Sr2La3Si3O12F (P63/m), at 300 K; ML-r²SCAN; c-axis lattice thermal conductivity: 2.5 W/m-K
La$_{2}$Zn$_{2}$GePd$_{4}$ (C2/m); ML-r²SCAN; elastic constant C$_{33}$: 137 GPa
PdGe$_{5}$ (110) (I4/mcm); ML-r²SCAN; scalar surface stress ½ Tr f (positive if tensile): 0.5 N/m
CsCu$_{2}$Se$_{2}$ (I4/mmm); ML-r²SCAN; Im ε$_{inter}$ at ħω = 1.25 eV: 0.9
SrCu$_{2}$Ga$_{2}$Zn (Cmcm); ML-r²SCAN; absorption cross section per unit volume of a small sphere in water from 400 to 700 nm: 14 μm²/μm³
Bi2CuF8 (C2/m); ML-r²SCAN+U; ΔE to next VB (same spin): 0.29 eV
Ta2WFe (P4/mmm); ML-r²SCAN; unscreened intraband plasma energy: 5.2 eV
Cd6B2AsPS7O7 (C2); ML-HSE06; optical birefringence: 0.11
RuRh$_{2}$Ga$_{3}$ (P4/mmm); ML-r²SCAN; elastic constant C$_{12}$: 154 GPa
Nb$_{3}$Rh$_{2}$CuZnAl$_{2}$ (Amm2); ML-r²SCAN; Pugh's ratio B/G: 2.5
LaNiGeSbP (P4/nmm); ML-r²SCAN; Im ε$_{inter}$ at ħω = 0.75 eV: 39
Mg$_{5}$Ni$_{2}$ (P6$_{3}$/mmc); ML-r²SCAN; Debye temperature: 395 K